Approximate values: calculated results with some random noise added.

Entry for vacancy-assisted diffusion of substitutional Ga on Rh sites in Rh (rhodium metal): approximate r2SCAN max. ETS over solute jumps = about 0.73 eV.
The value we adopt for the approximate r2SCAN max. ETS over solute jumps of Ge migration by the vacancy mechanism in Si (Fd-3m, diamond-cubic, on Si's site, paired with a vacancy of Si, charge 0) is 0.2 eV.
For the max. ETS over solute jumps of vacancy-assisted diffusion of substitutional Mg on Sn sites in SnO2 (stannic oxide) (P4_2/mnm, rutile, -6 charge state) (remark: r2SCAN's barrier changed by -0.51 eV from the smaller supercell to the larger, so it may not be converged in the cell's size; The guest and the vacancy have formal charges of one sign, so they may repel, and be kept together only by the definition; In r2SCAN a form with the empty site further from the guest, or the host further rearranged, lies up to 1.0 eV below the lowest compact form; In r2SCAN, at the lowest form, a mostly filled level lies 0.35 eV above the host's conduction edge, so with that method's gap the defect may not hold this charge there), approximate HSE06 yields about 1.57 eV.
This section concerns vacancy-assisted diffusion of substitutional Mg on Nb sites in Nb (niobium metal), whose max. ETS over solute jumps in approximate r2SCAN is about 0.51 eV.
The table lists the approximate r2SCAN max. ETS over solute jumps for vacancy-assisted diffusion of substitutional Ni on Zn sites in ZnTe (zinc telluride) (-2 charge state, unpaired electrons: 2) as about 1.0 eV.
Note that the approximate r2SCAN max. ETS over solute jumps for F migration by the vacancy mechanism in BeO (P63mc, wurtzite, on O's site, paired with a vacancy of O, charge +3) (remark: The guest and the vacancy have formal charges of one sign, so they may repel, and be kept together only by the definition) is about 1.6 eV.
Applied to Ti migration by the vacancy mechanism in ZnO (P63mc, wurtzite, on Zn's site, paired with a vacancy of Zn, charge 0), approximate HSE06 gives the max. ETS over solute jumps as 1.67 eV.
With approximate r2SCAN, the max. ETS over solute jumps for Al migration by the vacancy mechanism in Y2O3 (Ia-3, bixbyite, on Y's site, paired with a vacancy of Y, charge -3) is 1.98 eV.
In approximate r2SCAN, the max. ETS over solute jumps associated with W migration by the vacancy mechanism in GeO2 (P42/mnm, rutile, on Ge's site, paired with a vacancy of Ge, charge -2) is 4.09 eV.
Estimated max. ETS over solute jumps for F migration by the vacancy mechanism in HfO2 (P21/c, monoclinic, on O's site, paired with a vacancy of O, charge +1) (approximate r2SCAN): 2.4 eV.
We consider vacancy-assisted diffusion of substitutional Mg on Al sites in AlAs (aluminum arsenide) (-4 charge state) (remark: The guest and the vacancy have formal charges of one sign, so they may repel, and be kept together only by the definition; In r2SCAN a form with the empty site further from the guest, or the host further rearranged, lies up to 0.3 eV below the lowest compact form; The r2SCAN search in 216 sites also met a path whose top is at only about 1.5 eV), for which the approximate HSE06 max. ETS over solute jumps is about 0.57 eV.
Note that the approximate r2SCAN max. ETS over solute jumps for vacancy-assisted diffusion of substitutional S on N sites in Si2N2O (disilicon dinitride oxide) (Cmc2_1, orthorhombic, +2 charge state) (remark: At the highest saddle the closed shell isn't the lowest electronic state) is 3.69 eV.
